Every entry in this file is a machine-learned estimate of what the listed functional would return, not a calculated or measured result. Some random noise has been added.

ML-r2SCAN puts the relaxed separation energy per unit area for Ce(111) on Sr-ended SrHfO3(101) (orthorhombic perovskite structure) with 0.20 ML of H between them (remark: not checked against measurements) at 1.4 J/m².
For an interface holding 7.3e14 H atoms per square centimetre between Ru(0001) and Zr-ended CaZrO3(010) (orthorhombic perovskite structure) (remark: not checked against measurements), the separation energy per unit area (after relaxation, impurity kept on the side that minimizes the energy) at the ML-r2SCAN level of theory is 0.55 J/m2.
The value we adopt for the ML-r2SCAN bulk-to-interface segregation energy of the C_Si substitutional defect at an interface site in the HfRh (relaxed from COD 1522742)/Si(111) stack (remark: an idealized interface) is about -0.34 eV.
Applied to Se on the Si sublattice placed at the Ir2Si (Co2Si type)-on-SiGe(110) interface (remark: an idealized interface), ML-r2SCAN gives the dopant segregation energy (positive if the dopant prefers the semiconductor interior to every interface site) as about -1.4 eV.
For the C_N substitutional defect and the N interstitial in adjacent positions in the bulk hexagonal BN lattice, ML-HSE06 gives the neutral-pair binding energy as 1.77 eV.
